Output of a DFT surrogate (not calculations).

Calculations on Ga(010) on LiTaO3(10−10) (lithium niobate structure) with ML-r²SCAN+rVV10 with HSE06 band edges yield a Schottky barrier height for electrons of 1.08 eV.

With ML-r²SCAN+rVV10 with HSE06 band edges, we obtain for Fe(110) on Ta3N5(011) (pseudobrookite structure) a Schottky barrier height for electrons of 0.18 eV.